| formula | space group | system | theory | result |
|---|---|---|---|---|
| NpNiTa | Imma | (013) surface | ML-DFT-r2SCAN | adsorption energy of HCOO by r2SCAN -3.60 eV |
| SmPt5Si | P4/mmm | (001) surface | ML-RPBE | adsorption energy of CO by RPBE -1.17 eV |
| TcNiP2 | #115 | (100) slab | an ML model of the study of adsorption in HSE06+D4 (starting from r2SCAN's structures) | adsorption energy of S by HSE06+D4 -1.27 eV |
| CrCo3P4 | #6 | (012) slab | an ML model of the study of adsorption in HSE06+D4 (starting from r2SCAN+rVV10's structures) | adsorption energy of H by HSE06+D4 -0.45 eV |
| Hf3BeZn2In6N12 | #31 | (110) slab | an ML model of the study of adsorption in HSE06+D4 (starting from r2SCAN+rVV10's structures) | adsorption energy of S by HSE06+D4 -0.87 eV |
| ZnAlPSe | #160 | (11-20) slab | an ML model of the study of adsorption in HSE06 (starting from r2SCAN+rVV10's structures) | adsorption energy of H by HSE06 0.68 eV |
| Cu2ZnSnSe4 | #121 | (001) slab | ML-RPBE | adsorption energy of N by RPBE 2.48 eV |
| Y5Pt24 | #217 | (110) slab | an ML model of the study of adsorption in HSE06 (starting from r2SCAN's structures) | adsorption energy of OH by HSE06 -0.90 eV |
| Al2Ti5C3 MAX phase | - | (0001) slab | an ML model of the study of adsorption in HSE06+D4 (starting from r2SCAN's structures) | adsorption energy of C by HSE06+D4 1.10 eV |
| AuAl | P213 | (100) surface | ML-BEEF-vdW, on RPBE's structures | adsorption energy of CO by BEEF-vdW -0.38 eV |
| ThLa5Ge3 | Cmcm | (130) surface | an ML model of the study of adsorption in HSE06 (starting from r2SCAN's structures) | adsorption energy of S by HSE06 -3.77 eV |
| MgRh2S4 | Fd-3m | (311) surface | ML-RPBE | adsorption energy of N by RPBE 0.99 eV |
| Rh2ZnFe | Fm-3m | (100) surface | ML-DFT-r2SCAN | adsorption energy of O by r2SCAN -0.09 eV |
| HfNSi | Pnma | (011) surface | an ML model of the study of adsorption in HSE06 (starting from r2SCAN's structures) | adsorption energy of O by HSE06 -1.62 eV |
| Sr6PbO8 | #225 | (111) slab | ML-RPBE | adsorption energy of H by RPBE -1.54 eV |
| SrLi2Cu6As4 | #123 | (110) slab | ML-RPBE | adsorption energy of O by RPBE 0.31 eV |
| SrLi3Ni2Sn4 | #1 | (100) slab | ML-RPBE | adsorption energy of OH by RPBE -1.17 eV |
| Sr2ZrO4 | I4/mmm | (001) surface | an ML model of the study of adsorption in HSE06 (starting from r2SCAN's structures) | adsorption energy of O by HSE06 2.55 eV |
| Sc4GeS2 | #141 | (112) slab | ML-DFT-r2SCAN | adsorption energy of H by r2SCAN -1.14 eV |
| Sc5NbB5W3C6 | Fd-3m | (110) surface | an ML model of the study of adsorption in HSE06+D4 (starting from r2SCAN's structures) | adsorption energy of CO by HSE06+D4 -3.01 eV |
| TaSn2 | #194 | (0001) slab | an ML model of the study of adsorption in HSE06+D4 (starting from r2SCAN's structures) | adsorption energy of H by HSE06+D4 -0.45 eV |
| Li4Tl3Pb | #129 | (100) slab | ML-DFT-r2SCAN | adsorption energy of H by r2SCAN -0.10 eV |
| BeCd2Se3 | #36 | (100) slab | ML-RPBE | adsorption energy of C by RPBE 4.75 eV |
| NdS2 | #14 | (010) slab | an ML model of the study of adsorption in HSE06 (starting from r2SCAN+rVV10's structures) | adsorption energy of CO by HSE06 -0.33 eV |